Estimates, from a fitted model

Columns: ML-estimated enthalpy of formation from the elements [eV/atom]; ML-estimated melting point T_m [K]; ML-estimated bulk modulus K [GPa]
HfCu2.9Ag2.1 [F-43m, no. 216], -0.08 1269 135
IF3, -1.33 355 13.5
CeFeO3, -2.88 2103 166
HfAl1.9Zn1.1, -0.44 1570 109
Eu10O12(SO4)3, -2.97 1665 116
Nb5P3, -0.93 2432 209
NaTbF4, -3.99 1229 78
Zn2N, 0.02 1153 115